Predictions of a model fitted to DFT for real and hypothetical materials

## MnGeCO6 (space group P2/m, No. 10)
ML-r2SCAN results
ion-clamped dielectric constant (r²SCAN): 5.84

## Sn2GeO4 (space group Pc, No. 7), Cr dopant on a Sn site (CrSn)
ML-r2SCAN+rVV10 with HSE06 band edges results
remark: further charges may be stable
acceptor level (0/-1) above Ev: 1.89 eV

## SrYSe2F(1 1 2) surface (space group P4/nmm, No. 129)
ML-r2SCAN results
γ_surf: 0.51 J/m²

## amorphous Ti59Zn41 oxide
ML-r2SCAN+rVV10 results
remark: a learned potential made the glass
mass density (ρ): 4.54 g/cc

## MgZnO (18.75% Mg)/GaN heterostructure, pseudomorphic on GaN(0001)
ML-HSE06 with spin–orbit coupling results
remark: this method failed a lab check
valence band lineup (first layer measured from the second layer): -0.06 eV

## Ca3MgTi2Te2O12(1 1 2) surface (space group P-1, No. 2)
ML-r2SCAN+rVV10 results
IP: 5.93 eV

## TaCoAu2 (space group P4mm, No. 99)
ML-r2SCAN results
bulk elastic modulus: 175 GPa

## Y2InCrO6 (space group P21/c), (10-1) surface, from the bulk band edges
ML-HSE06 results
IP: 6.07 eV

## Fe12VCu3 (space group Pm-3m, No. 221)
ML-r2SCAN results
remark: without LO-TO splitting
highest optical phonon frequency at Γ: 329 1/cm

## In0.0625Ga0.9375Sb/ZnTe on In0.25Ga0.75Sb(001)
ML-HSE06 with spin–orbit coupling results
remark: this method failed a lab check
conduction band lineup (second layer measured from the first layer): 0.74 eV

## melt-quenched amorphous P0.62La0.38O2.12
ML-r2SCAN+rVV10 results
remark: a learned potential made the glass
elastic modulus: 57 GPa

## BaTiO3/Ba0.5Sr0.5GeO3 heterostructure, pseudomorphic on CaTiO3(001)
an ML model of a dielectric-dependent hybrid with spin–orbit coupling results
remark: this method failed a lab check
valence band lineup (first layer measured from the second layer): 0.12 eV

## Na3Ir(NO2)6 (space group R-3m, No. 166)
ML-HSE06 results
predicted energy band gap: 4.14 eV

## W3Pb on amorphous ZrO2
ML-r2SCAN results
remark: a learned potential made the glass; this method failed a lab check
effective metal work function: 4.31 eV

## Sr3Ge13As5Se2 (space group P4mm, No. 99)
ML-r2SCAN+rVV10 results
formation enthalpy: -0.38 eV atom⁻¹

## Cu2ZnSiTeS3 (space group Cm, No. 8), Li dopant on a Zn site (LiZn)
ML-DD-RSH-CAM results
remark: further charges may be stable
acceptor level (0/-1) above Ev: 0.10 eV

## AgAlMo2O8 (space group C2/c)
ML-r2SCAN results
me*: 3.6 m0

## Se2MnZn4Ge3 (space group P-4m2)
ML-r2SCAN results
bulk elastic modulus: 66 GPa

## TlBr3 (space group Pnnm, No. 58)
ML-r2SCAN results
ion-clamped dielectric constant (r²SCAN): 5.09

## cubic TiN(100) on a trigonal Mg3Nb6O11(01-12) substrate
ML-r2SCAN+rVV10 with HSE06 band edges results
remark: this method failed a lab check
Ec − EF at the interface: 0.45 eV

## YCuP2S6 homobilayer
ML-r2SCAN+rVV10 results
remark: this method failed a lab check
W_sep: 0.241 J/m²

## monolayer PtTe2 on ZrTe2
ML-r2SCAN+rVV10 with HSE06 band edges results
remark: this method failed a lab check
Ec − EF at the interface: 0.88 eV

## C13H12F3IK2 (space group P-1)
ML-r2SCAN+rVV10 results
effective mass (holes): 9.1 m0

## melt-quenched amorphous As53Ga20Te27
ML-HSE06 results
remark: a learned potential made the glass
predicted band gap Eg excluding band-tail states: 1.57 eV

## CuV2O6 (space group Cm, No. 8)
ML-r2SCAN+U results
effective mass (holes): 7.8 m0

## cubic Ir(100) on a tetragonal CuInS2(110) substrate
ML-r2SCAN+rVV10 with HSE06 band edges results
remark: this method failed a lab check
Ec − EF at the interface: -0.04 eV

## amorphous Te43Sr33Y13Mg11 oxide
ML-r2SCAN results
remark: a learned potential made the glass
energy of formation per atom: -2.36 eV atom⁻¹

## BaIn2P2 (space group P2/m, No. 10), temperature: 300
ML-r2SCAN+rVV10 results
average lattice thermal conductivity κL at 300 K without isotope scattering (Boltzmann transport equation, r2SCAN): 4.2 W/mK

## VTe2/monolayer arsenene contact
ML-r2SCAN+rVV10 results
unrelaxed W_sep: 0.26 J/m²

## GdIn2TaO8 (space group Cmmm, No. 65)
ML-HSE06 results
predicted energy band gap: 2.35 eV

## diamond(100)/HfCo2 interface
ML-r2SCAN with HSE06 band edges results
remark: this method failed a lab check
Ec − EF at the interface: 4.01 eV

## La3Zn8Al3 (space group Immm, No. 71)
ML-r2SCAN results
formation enthalpy: -0.38 eV atom⁻¹